ML-HSE06 with spin–orbit coupling predicts that the CdSSe (Se fraction 0.25)/AlAsSb (Sb fraction 0.625) heterojunction, strained to In0.4375Al0.5625As (001) has an estimated E_g(CdS0.75Se0.25) of 1.8 eV.